| Compound | Symmetry | Method | Remark | Result |
|---|---|---|---|---|
| a-Al₂O₃-SrO-SiO₂ (molar ratio 32.5:35.8:31.8) | - | an ML model of a learned potential | - | density 3.19 g/cm³ |
| amorphous Cu73Al27 oxynitride with 51% N | - | ML-r2SCAN | a learned potential made the glass | static relative permittivity 13.5 |
| FeCr3N8 | P-6m2 | ML-r2SCAN | - | bulk modulus B_0 292 GPa |
| monoclinic BaCN | C2/m | ML-r2SCAN | - | static dielectric constant 13.5 |